Q: What does ML-r2SCAN meta-GGA give for Sr3AuB (Pnma)?
A: The interband ε2 (0.75 eV) is 35.6.